triclinic Ta2ZnCaO7 in P-1, triclinic, Li-for-Zn substitution, defect formation energy minimized over growth conditions / ML-r2SCAN with HSE06 band edges (remark: further charges may be stable) / midgap formation energy 0.23 eV